compound	symmetry	theory	remark	result
Ni₆Pt₂Sb	Immm	ML-r2SCAN	-	mean interband ε2 from 800 to 2500 nm 54.0
Ti₄Fe₇Ir	R3̄m	ML-r2SCAN	-	volume 13.6 Å³/atom
GeS(100) on Ge(100)	-	ML-r²SCAN+rVV10	-	shortest distance across 2.44 Å
TiNiS4	Fmmm	ML-r²SCAN+rVV10	probably metallic, and in good metals electrons carry most of the heat	minimum lattice thermal conductivity 0.91 W/(m K)